antimony (R-3m), dilute Ni solute
functional: ML-r²SCAN+rVV10
E_sol relative to the pure solute element: 0.98 eV

Ta10Ti4Pd8S (C2221)
functional: ML-r2SCAN meta-GGA
shear modulus: 67 GPa

LaRh2 (Fd-3m)
functional: ML-PBEsol with spin–orbit coupling
intrinsic resistivity at 300 K: 31.7 μΩ cm

SrBeSiO(GaO3)2 (R3)
functional: ML-r2SCAN meta-GGA
remark: without LO-TO splitting
highest Γ-point phonon frequency: 1056 1/cm